Machine-learning estimates, not calculations

cubic In₂O₃, complex of In-site Cd and O-site N by ML-predicted HSE06 hybrid DFT -> E_bind (> 0 is attractive) for Fermi energy at the conduction band edge -0.56 eV
monoclinic GaInO₄Zn in P2/m, complex of O-site N and In-site Y, ordered mixed crystal by ML-estimated HSE06 hybrid DFT -> E_bind (> 0 is attractive) for N_O (q = 0) + Y_In (q = 0) -> (N_O-Y_In) (q = 0) -0.18 eV
w-AlN, complex of Al-site Sr and interstitial H by ML-HSE06 hybrid DFT -> E_bind (> 0 is attractive) for Fermi energy at mid-gap 1.68 eV
m-HfO₂, complex of Hf-site B and Hf-site Sr by estimated HSE06 hybrid DFT -> E_bind (> 0 is attractive) for Fermi energy at the conduction band edge -0.11 eV
beta-Ga2O3 in C2/m, Ca on Ga's site next to Y on Ga's site by estimated HSE06 hybrid DFT -> E_bind (> 0 is attractive) for neutral defects 0.09 eV
molybdenite (MoS₂) in P6₃/mmc, complex of Mo-site Nb and Mo-site Ta by estimated HSE06 hybrid DFT -> E_bind (> 0 is attractive) for Nb_Mo (q = -1) + Ta_Mo (q = -1) + h⁺ -> (Nb_Mo-Ta_Mo) (q = -1) -0.22 eV
wurtzite ZnO in P63mc, Si on Zn's site next to interstitial Cl by estimated HSE06 hybrid DFT -> E_bind (> 0 is attractive) for Si_Zn (q = +2) + Clᵢ (q = +1) -> (Si_Zn-Clᵢ) (q = +3) -1.17 eV
hexagonal CSi in P6₃mc, S hopping between interstitial positions, 4H, charge state -2 by ML-HSE06 hybrid DFT -> migration barrier 1.69 eV
cubic CaF₂, complex of Ca-site Hf and interstitial Ni by estimated HSE06 hybrid DFT -> E_bind (> 0 is attractive) for Hf_Ca (q = +1) + Niᵢ (q = 0) -> (Hf_Ca-Niᵢ) (q = +1) 0.68 eV
α-Al₂O₃, complex of Al-site Fe and Al-site Ti by ML-HSE06 hybrid DFT (remark: shallow levels aren't counted) -> acceptor ionization energy (-1/0) 4.55 eV
tetragonal O₃SrTi, complex of a missing Sr atom and interstitial Ni by estimated HSE06 hybrid DFT (remark: shallow levels aren't counted) -> acceptor ionization energy (-1/0) 1.92 eV
m-O₂Zr, complex of Zr-site In and interstitial Mn by estimated HSE06 hybrid DFT (remark: shallow levels aren't counted) -> donor ionization energy (0/+1) 2.24 eV
zincblende GeSi in F4̄3m, complex of Si-site B and Si-site S, ordered mixed crystal by ML-HSE06 hybrid DFT -> E_bind (> 0 is attractive) for B_Si (q = -1) + S_Si (q = +1) -> (B_Si-S_Si) (q = 0) 0.34 eV
zircon (O₄SiZr), complex of Si-site Ge and Zr-site Sc by estimated HSE06 hybrid DFT -> E_bind (> 0 is attractive) for neutral defects 0.14 eV
cubic GaSb in F4̄3m, Ti hopping between interstitial positions, zinc-blende, charge state +2 by ML-HSE06 hybrid DFT -> migration barrier 1.19 eV
diamond-cubic Ge in Fd-3m, Ag on Ge's site next to Ag on Ge's site by ML-predicted HSE06 hybrid DFT -> E_bind (> 0 is attractive) for Ag_Ge (q = -1) + Ag_Ge (q = 0) -> (Ag_Ge-Ag_Ge) (q = -1) 1.3 eV
alpha-SnO in P4/nmm, S on O's site next to interstitial H by ML-predicted HSE06 hybrid DFT -> E_bind (> 0 is attractive) for S_O (q = 0) + Hᵢ (q = +1) -> (S_O-Hᵢ) (q = +1) 0.15 eV
zincblende GaP in F4̄3m, complex of interstitial Ni and interstitial vanadium by surrogate HSE06 hybrid DFT -> E_bind (> 0 is attractive) for Niᵢ (q = 0) + vanadiumᵢ (q = 0) -> (Niᵢ-vanadiumᵢ) (q = 0) 0.49 eV
hexagonal GaN, complex of a native Ga interstitial and interstitial H by ML-HSE06 hybrid DFT (remark: shallow levels aren't counted) -> E_CBM - E(0/+2) 0.65 eV
cubic CTi in Fm3̄m, migration of the H_Ti–v_Ti pair, rock-salt by ML-predicted r2SCAN meta-GGA -> migration barrier 3.25 eV
trigonal O₂Si in P3₂21, B hopping between interstitial positions, α-quartz, charge state +1 by surrogate r2SCAN meta-GGA -> migration barrier 1.58 eV
HfZrO4 in Pc, La on Hf's site next to interstitial Na, an ordered alloy by estimated HSE06 hybrid DFT -> E_bind (> 0 is attractive) for La_Hf (q = 0) + Naᵢ (q = +1) -> (La_Hf-Naᵢ) (q = +1) 0.14 eV
β-N₄Si₃, complex of Si-site P and interstitial C by ML-HSE06 hybrid DFT (remark: shallow levels aren't counted) -> E(0/+1) - E_VBM 2.58 eV
zincblende AsGa, complex of Ga-site Mo and As-site Se by ML-predicted HSE06 hybrid DFT -> E_bind (> 0 is attractive) for Mo_Ga (q = 0) + Se_As (q = +1) -> (Mo_Ga-Se_As) (q = +1) 0.27 eV